Surrogate-model predictions

## wurtzite GaN, Ag_Ga substitutional defect paired with the P_N substitutional defect at nearest-neighbour distance
estimated HSE06 results
E_B (neutral): 1.04 eV